However they are worded, all statements below give machine-learned estimates of the named method's results, not calculations or measurements. Some random noise has been added.

With estimated HSE06, the pair binding energy (energy of the isolated neutral defects minus that of the neutral pair) for Al on the W sublattice as a nearest neighbour of the S adatom in monolayer WSe2 is 0.6 eV.
System: the Sr/Ge(001) heterointerface hosting interstitial H (remark: an idealized interface); functional: estimated r2SCAN; energy of segregation (dopant at the optimal interface site minus dopant in the semiconductor): -1.98 eV.
If you need the total cluster binding energy for the vacancy-dopant cluster NIn2V in germanium (remark: all defects neutral), estimated HSE06 gives 3.30 eV.
If you need the pair stabilization energy (energy saved by combining two neutral defects into a neutral complex) for As at a site normally held by Te with the Ru_i defect as its nearest neighbour in zinc-blende ZnTe, estimated HSE06 gives about 2.20 eV.
Applied to Bi on the O sublattice next to Y on the Cu sublattice in cuprite Cu2O (remark: all defects neutral), estimated HSE06 gives the defect-pair binding energy as 0.5 eV.
The predicted interfacial segregation energy for an interstitial Fe atom sitting between the ZrMo2 film and the Si(001) surface (remark: an idealized interface), using estimated r2SCAN, is about -2.55 eV.
Next is rock salt-type TiN(110) covered first with H impurities at 4.6e14 cm⁻² and then with Au(111) (remark: not checked against measurements), where estimated r2SCAN puts the work of separation (relaxed separated slabs minus the joined interface, per unit area, with the impurity on its preferred side) at about 1.5 J/m2.
Applied to Sn occupying one Si site at the interface of Si(001) with an overlayer of amorphous Sc0.9Al0.1O1.5 (remark: an idealized interface; a learned potential made the glass), estimated r2SCAN gives the segregation energy (best interface site versus semiconductor bulk, negative values favour pile-up) as 0.23 eV.
The relaxed interfacial work of separation obtained with estimated r2SCAN for rock salt-type TiN(110) covered first with 3.5 atoms/nm² of S and then with K(110) (remark: not checked against measurements) is about 1.1 J/m2.
For B at a site normally held by Si in the interfacial region of SrGe (relaxed from COD 2311053)/Si(110) (remark: an idealized interface), the interfacial dopant segregation energy at the estimated r2SCAN level of theory is -0.3 eV.
What does estimated r2SCAN give for the best-site segregation energy of interstitial C at the interface between ZrGe and Si(111) (remark: an idealized interface)? about -2.05 eV.
Our estimated HSE06 estimate of the neutral binding energy (referenced to the two isolated neutral defects, positive if pairing is favoured) for Mn occupying one Sc site and an interstitial B atom in adjacent positions in the Sc2O3 (Ia-3) lattice is 2.7 eV.
[estimated r2SCAN+rVV10] The work of adhesion (energy per area to part the interface into relaxed surfaces, leaving the impurity where the energy is lower) for the Ru(0001)/Si3N4(10-10) (β-silicon nitride structure) interface after the addition of O at 3.4 atoms per nm² (remark: this method failed its lab check) is 1.42 J/m2.
Property: relaxed separation work; system: the Tl(0001)/BaWO4(001) (scheelite structure) boundary decorated with a sheet density of 1.0e15 H atoms per cm² (remark: this method failed a lab check: a work of adhesion's change between two substrates); estimated r2SCAN+rVV10 value: about 0.30 J/m².
